{"compound": "Ba0.5Pb0.5Ti0.75Ge0.25O3/AgTaO3 heterojunction, strained to PbTiO3 (001)", "method": "an ML model of a dielectric-dependent hybrid + SOC", "remark": "this method failed a lab check", "valence band lineup (first layer measured from the second layer) [eV]": 0.3}
{"compound": "β-(Al0.375Ga0.625)2O3/β-(In0.125Ga0.875)2O3 heterojunction, strained to β-Al0.75In0.25GaO3 (010)", "method": "an ML model of a dielectric-dependent hybrid + SOC", "remark": "this method failed a lab check", "valence band lineup (first layer measured from the second layer) [eV]": 0.0}
{"compound": "Ba0.5Sr0.5TiO3/PbTiO3 heterojunction, strained to CaSnO3 (001)", "method": "an ML model of a dielectric-dependent hybrid + SOC", "remark": "this method failed a lab check", "valence band lineup (first layer measured from the second layer) [eV]": -1.0}
{"compound": "β-Al0.75In0.5Ga0.75O3/β-Al0.75In0.25GaO3 heterojunction, strained to β-Al1.25Ga0.75O3 (001)", "method": "an ML model of a dielectric-dependent hybrid + SOC", "remark": "this method failed a lab check", "valence band lineup (first layer measured from the second layer) [eV]": 0.2}
{"compound": "BaTiO3/SrHfO3 heterojunction, strained to KTa0.5Nb0.5O3 (001)", "method": "an ML model of a dielectric-dependent hybrid + SOC", "remark": "this method failed a lab check", "valence band lineup (first layer measured from the second layer) [eV]": 0.8}
{"compound": "AgSbO3/NaSbO3 heterojunction, strained to LSAT (001)", "method": "an ML model of a dielectric-dependent hybrid + SOC", "remark": "this method failed a lab check", "valence band lineup (first layer measured from the second layer) [eV]": 1.6}
{"compound": "La0.5Bi0.5Sc0.5Y0.5O3/Sr0.5Pb0.5ZrO3 on Sr0.5Pb0.5Sn0.75Ti0.25O3(001)", "method": "an ML model of a dielectric-dependent hybrid + SOC", "remark": "this method failed a lab check", "valence band lineup (first layer measured from the second layer) [eV]": -0.1}
{"compound": "β-Al0.25In0.25Ga1.5O3/β-Al0.75In0.5Ga0.75O3 heterojunction, strained to β-Al0.75In0.25GaO3 (001)", "method": "an ML model of a dielectric-dependent hybrid + SOC", "remark": "this method failed a lab check", "valence band lineup (first layer measured from the second layer) [eV]": -0.1}
{"compound": "β-AlGaO3/β-(Al0.375Ga0.625)2O3 heterojunction, strained to β-Al2O3 (001)", "method": "an ML model of a dielectric-dependent hybrid + SOC", "remark": "this method failed a lab check", "valence band lineup (first layer measured from the second layer) [eV]": -0.1}
{"compound": "Sr0.5Pb0.5HfO3/BaTiO3 heterojunction, strained to LaAl0.5Y0.5O3 (001)", "method": "an ML model of a dielectric-dependent hybrid + SOC", "remark": "this method failed a lab check", "valence band lineup (first layer measured from the second layer) [eV]": 0.5}
{"compound": "β-Ga2O3/β-Al0.5In0.5GaO3 heterojunction, strained to β-Al1.5In0.25Ga0.25O3 (−201)", "method": "an ML model of a dielectric-dependent hybrid + SOC", "remark": "this method failed a lab check", "valence band lineup (first layer measured from the second layer) [eV]": -0.5}
{"compound": "LaAl0.25Sc0.75O3/Sr0.5Pb0.5Zr0.75Ti0.25O3 heterojunction, strained to Sr0.5Pb0.5SnO3 (001)", "method": "an ML model of a dielectric-dependent hybrid + SOC", "remark": "this method failed a lab check", "valence band lineup (first layer measured from the second layer) [eV]": -0.8}
{"compound": "β-AlGaO3/β-AlIn0.25Ga0.75O3 heterojunction, strained to β-Al1.25Ga0.75O3 (010)", "method": "an ML model of a dielectric-dependent hybrid + SOC", "remark": "this method failed a lab check", "valence band lineup (first layer measured from the second layer) [eV]": 0.0}
{"compound": "Ba0.5Sr0.5TiO3/AgNbO3 heterojunction, strained to Sr0.5Pb0.5Hf0.75Sn0.25O3 (001)", "method": "an ML model of a dielectric-dependent hybrid + SOC", "remark": "this method failed a lab check", "valence band lineup (first layer measured from the second layer) [eV]": -0.3}
{"compound": "BaTiO3/LaAl0.5Y0.5O3 heterojunction, strained to Sr0.5Pb0.5ZrO3 (001)", "method": "an ML model of a dielectric-dependent hybrid + SOC", "remark": "this method failed a lab check", "valence band lineup (first layer measured from the second layer) [eV]": 0.4}
{"compound": "β-Al0.25In0.25Ga1.5O3/β-AlGaO3 heterojunction, strained to β-AlGaO3 (−201)", "method": "an ML model of a dielectric-dependent hybrid + SOC", "remark": "this method failed a lab check", "valence band lineup (first layer measured from the second layer) [eV]": 0.4}
{"compound": "β-AlGaO3/β-AlIn0.5Ga0.5O3 on β-Al1.5In0.25Ga0.25O3(001)", "method": "an ML model of a dielectric-dependent hybrid + SOC", "remark": "this method failed a lab check", "valence band lineup (first layer measured from the second layer) [eV]": -0.3}
{"compound": "BiAl0.25Sc0.75O3/AgTaO3 heterojunction, strained to SrTiO3 (001)", "method": "an ML model of a dielectric-dependent hybrid + SOC", "remark": "this method failed a lab check", "valence band lineup (first layer measured from the second layer) [eV]": 0.3}
{"compound": "Sr0.5Pb0.5SnO3/LaScO3 heterojunction, strained to SrTiO3 (001)", "method": "an ML model of a dielectric-dependent hybrid + SOC", "remark": "this method failed a lab check", "valence band lineup (first layer measured from the second layer) [eV]": 0.6}
{"compound": "β-Ga2O3/β-(Al0.625Ga0.375)2O3 heterojunction, strained to β-Al0.5In0.25Ga1.25O3 (−201)", "method": "an ML model of a dielectric-dependent hybrid + SOC", "remark": "this method failed a lab check", "valence band lineup (first layer measured from the second layer) [eV]": 0.3}
{"compound": "β-Al1.25In0.5Ga0.25O3/β-Al0.5In0.5GaO3 heterojunction, strained to β-Al0.25Ga1.75O3 (010)", "method": "an ML model of a dielectric-dependent hybrid + SOC", "remark": "this method failed a lab check", "valence band lineup (first layer measured from the second layer) [eV]": -0.3}
{"compound": "β-Al0.75In0.5Ga0.75O3/β-Al1.25In0.25Ga0.5O3 heterojunction, strained to β-Al0.5In0.25Ga1.25O3 (001)", "method": "an ML model of a dielectric-dependent hybrid + SOC", "remark": "this method failed a lab check", "valence band lineup (first layer measured from the second layer) [eV]": 0.3}
{"compound": "K0.5Ag0.5NbO3/NaSbO3 heterojunction, strained to Sr0.5Pb0.5TiO3 (001)", "method": "an ML model of a dielectric-dependent hybrid + SOC", "remark": "this method failed a lab check", "valence band lineup (first layer measured from the second layer) [eV]": 1.2}
{"compound": "KTaO3/PbSn0.5Ti0.5O3 heterojunction, strained to NdScO3 (001)", "method": "an ML model of a dielectric-dependent hybrid + SOC", "remark": "this method failed a lab check", "valence band lineup (first layer measured from the second layer) [eV]": -0.8}